Q: What does ML-r2SCAN+rVV10 give for a neutral Se monovacancy (V_Se) in Ag4Te3Se2 [No. 12] (Se-rich chemical potentials)?
A: The formation energy is 0.88 eV.

Q: What does ML-r2SCAN+rVV10 give for Pb(001) on YTaO4(010) (M′-fergusonite structure) (remark: this method failed a lab check)?
A: The interfacial work of separation is 0.33 J/m^2.

Task: estimate the ML-r2SCAN result for Sc4TiPtC4O2 [No. 164].
Answer: formation enthalpy -1.56 eV atom⁻¹

Q: What does ML-r2SCAN+rVV10 with HSE06 band edges give for the 1T-TaS2–1L bismuth oxychloride interface (remark: this method failed a lab check)?
A: The n-type Schottky barrier height is 0.62 eV.

Task: estimate the ML-HSE06 + spin-orbit coupling result for the junction between InGaAs (81.25% In) and InAlAs (81.25% In), strained to GaSb (001) (remark: this method failed a lab check).
Answer: ΔE_v (first layer relative to the second layer) 0.10 eV

Q: What does ML-r2SCAN+rVV10 give for the (001) surface of ClO2F [P212121] (from the bulk band edges)?
A: The ionization potential (IP) is 8.81 eV.

Task: estimate the ML-r2SCAN with HSE06 band edges result for Ti on the Mg site (Ti_Mg) in BaMg3TiN4 [No. 8] (in the growth limit that most favours this defect) (remark: further charges may be stable).
Answer: formation energy with the Fermi level at midgap -0.29 eV

Task: estimate the ML-HSE06 result for the (10-13) face of Ca(OH)Br (calcium hydroxybromide) [No. 186] (from the bulk band edges).
Answer: ionization potential (IP) 7.58 eV

Q: What does ML-r2SCAN and r2SCAN+rVV10 give for LaMnInSe3 [No. 11]?
A: The static k value is 19.8.

Task: estimate the ML-r2SCAN result for LaPN3 [No. 12].
Answer: formation enthalpy -1.08 eV atom⁻¹

Task: estimate the ML-r2SCAN with hybrid band edges result for the a-PO1.52N0.65/4H-SiC insulator-semiconductor interface (remark: a learned potential made the glass; this method failed a lab check).
Answer: ΔE_c (insulator relative to the semiconductor) 3.91 eV

Task: estimate the ML-PBEsol + spin-orbit coupling result for YbPtY [P-62m].
Answer: electrical resistivity at 300 K 64 μΩ cm

Task: estimate the ML-r2SCAN+rVV10 result for the (011) face of Zn2Cd4Ge3Te6 [No. 2].
Answer: ionization potential (IP) 5.01 eV

Q: What does ML-r2SCAN give for lanthanum aluminum silicon oxynitride glass (Al/(La+Al+Si) = 0.1, Si/(La+Al+Si) = 0.05, N/(N+O) = 0.5) (remark: a learned potential made the glass)?
A: The ε(0) is 27.9.

Task: estimate the ML-PBEsol result for Zr5Hf2N7 [No. 71].
Answer: shear modulus 164 GPa

Task: estimate the ML-r2SCAN+rVV10 with HSE06 band edges result for F-43m boron arsenide (110)/C2/c bismuth vanadate (010).
Answer: ΔE_v (film relative to the substrate) 2.46 eV

Task: estimate the ML-r2SCAN result for the (001) surface of Ge4SSe7 [P2].
Answer: ionization potential (IP) 5.95 eV

Q: What does ML-r2SCAN with HSE06 band edges give for a Sr monovacancy (V_Sr) in SrF2 (strontium difluoride) [No. 225] (in the growth limit that most favours this defect) (remark: further charges may be stable)?
A: The formation energy with the Fermi level at midgap is -0.84 eV.

Q: What does ML-r2SCAN give for Cd and Sn on each other's sites in Cd2SnO4 (dicadmium stannate) [No. 55] (charge: 0)?
A: The antisite pair formation energy (nearby sites) is 1.31 eV.

Q: What does ML-r2SCAN give for the (100) face of Y13Cd4In12 [No. 217]?
A: The electron work function is 3.64 eV.

Task: estimate the ML-r2SCAN+rVV10 with HSE06 band edges result for a P6/mmm YCo5(10-10)/P4/nmm praseodymium oxychloride (001) Schottky contact (remark: this method failed a lab check; 4f levels left out).
Answer: n-type Schottky barrier height 1.65 eV

Task: estimate the ML-r2SCAN+rVV10 result for Si0.5Nb0.24Bi0.14Hf0.12O2.05 glass (remark: a learned potential made the glass).
Answer: formation energy E_f -2.85 eV atom⁻¹

Task: estimate the ML-r2SCAN with HSE06's shift result for Si0.19As0.15Te0.66 glass (remark: a learned potential made the glass; this method failed a lab check).
Answer: estimated E_Tauc 0.89 eV

Q: What does ML-PBEsol give for FeIr4Si2 [No. 166]?
A: The electrical resistivity at 300 K is 8.6 μΩ cm.